a-Ge7Te21Se72 (at.%) | ML-r²SCAN+rVV10 (remark: a learned potential made the glass) | density 4.61 g/cm^3
amorphous Si50Al50 oxide | ML-r²SCAN+rVV10 (remark: a learned potential made the glass) | density 2.58 g/cm^3
amorphous Si72Sb20Ge8 oxide | ML-r²SCAN+rVV10 (remark: a learned potential made the glass) | density 3.02 g/cm^3
a-(TeO2)0.516(ZnO)0.385(Ga2O3)0.099 | ML-r²SCAN+rVV10 (remark: a learned potential made the glass) | density 5.44 g/cm^3